Estimates for ideal, clean interfaces

surrogate r2SCAN+rVV10 gives P4/mmm TaRu(111) on Cmcm Pd3S(111) an ideal work of separation of 4.57 J/m2. surrogate r2SCAN+rVV10 gives body-centered cubic Nb(110) deposited on tetragonal BaWO4(001) (remark: this method failed a lab check: work of separation) an ideal work of separation of 1.42 J/m2. surrogate r2SCAN+rVV10 gives rock-salt NbN(100) deposited on body-centered cubic Ta(100) an ideal work of separation of 2.91 J/m2. surrogate r2SCAN+rVV10 predicts that hexagonal V2AlC(0001) deposited on tetragonal Tb2O2Te(103) (remark: this method failed a lab check: work of separation) has an ideal work of separation of 2.3 J/m2. surrogate r2SCAN+rVV10 gives ScPO4(100) covered by Nb(110) (remark: this method failed a lab check: a work of adhesion's change between two substrates) an ideal work of separation of 1.16 J/m2. surrogate r2SCAN+rVV10 predicts that monoclinic Ni3Sn4(001) deposited on cubic Ge(100) (remark: this method failed a lab check: work of separation) has an ideal work of separation of 1.85 J/m2. surrogate r2SCAN+rVV10 gives Cmcm TiSi2(010) on Fm-3m NbN(100) an ideal work of separation of 2.6 J/m2. surrogate r2SCAN+rVV10 gives Fm-3m InTe(111) on P42/mnm TaO2(101) an ideal work of separation of 1 J/m2.